Properties predicted by machine learning for real and hypothetical materials

We ran ML-DFT-r2SCAN on CuIr2O5 (P63/mmc) and found that its plasma frequency is 1.8 eV.
We ran ML-r2SCAN+rVV10 on Cs3Sc3NpS8 (R-3m) and found that its predicted band gap is 1.2 eV.
We ran an ML model of a dielectric-dependent hybrid+SOC on a PbSn0.25Hf0.75O3/Ca0.5Sr0.5HfO3 heterostructure, coherently strained to (001)-oriented PrScO3 (remark: this method failed a lab check) and found that its hole barrier from the first layer into the second is 1.1 eV.
When Ga(010) on CdF2(110) (fluorite structure) is calculated with ML-r2SCAN+rVV10 (remark: this method failed a lab check), the work of separation is 1.1 J/m².
When MnSiO3 (Pbcn) is calculated with ML-r2SCAN+U, the hole mass is 11 m_e.
We ran ML-DFT-HSE06 on germanium-arsenic-tellurium glass (14 at.% Ge, 30 at.% As and 56 at.% Te) (remark: a learned potential made the glass) and found that its predicted gap without tail states is 1.4 eV.
We ran ML-r2SCAN with HSE06 band edges on Sr5Si3 deposited on GaN(0001) (remark: this method failed a lab check) and found that its electron barrier is 0.5 eV.
We ran ML-r2SCAN+rVV10 with HSE06 band edges on RuAl(110) in contact with BaWO4(001) and found that its electron barrier is 2.0 eV.
When Sm2VGe4Mo2O17 (P21/c) is calculated with ML-r2SCAN+U, the energy of formation is -2.4 eV/atom.
When Nd2ReC2 (Pnma) is calculated with ML-DFT-r2SCAN, the shear modulus is 62 GPa.
When Ga-Ba-Zn-In-O glass (cation ratio Ga:Ba:Zn:In = 52:19:18:11) is calculated with ML-r2SCAN+rVV10 (remark: a learned potential made the glass), the Young's modulus is 78 GPa.
We ran ML-DFT-r2SCAN on Sr6TeS4 (Cmcm) and found that its phonon-limited resistivity at 300 K is 83 μΩ cm.